Properties predicted by machine learning for known or invented materials (not simulated directly).

BaSr8 (C2/m) | ML-DFT-r2SCAN | Fermi-level density of states 1.08 per eV per atom
NbBC (Fm-3m) | ML-DFT-r2SCAN | Fermi-level density of states 0.320 per eV per atom
LaCo3Ni2 (P6/mmm) | ML-DFT-r2SCAN | Fermi-level density of states 0.89 per eV per atom
Sc2Ir5BaB2 (P4/mbm) | ML-DFT-r2SCAN | Fermi-level density of states 0.291 per eV per atom
MnPd2Cu (Fm-3m) | ML-DFT-r2SCAN | Fermi-level density of states 0.231 per eV per atom
Mn2Ni9Rh (P4/mmm) | ML-DFT-r2SCAN | Fermi-level density of states 0.73 per eV per atom
Sr3Nb3Co3BP4 (P213) | ML-DFT-r2SCAN | Fermi-level density of states 0.468 per eV per atom
Sc5Ta3N8 (R-3m) | ML-DFT-r2SCAN | Fermi-level density of states 0.294 per eV per atom
Ca6Cu9Ge4 (R-3) | ML-DFT-r2SCAN | Fermi-level density of states 0.283 per eV per atom
NiZn3As (C2/m) | ML-DFT-r2SCAN | Fermi-level density of states 0.261 per eV per atom
Ti2RhPt5 (Amm2) | ML-DFT-r2SCAN | Fermi-level density of states 0.498 per eV per atom
Ba4Sr8CaMgAs2 (P4/mmm) | ML-r2SCAN+rVV10 | Fermi-level density of states 0.557 per eV per atom
Ti4Ge2PdN2 (P-62m) | ML-DFT-r2SCAN | Fermi-level density of states 0.559 per eV per atom
Sr3YCo2O8 (Pm) | ML-r2SCAN+U | Fermi-level density of states 0.0661 per eV per atom
HoPdMg (Pnma) | ML-DFT-r2SCAN | Fermi-level density of states 0.531 per eV per atom
Sr5Au2Bi (I4/mcm) | ML-DFT-r2SCAN | Fermi-level density of states 0.551 per eV per atom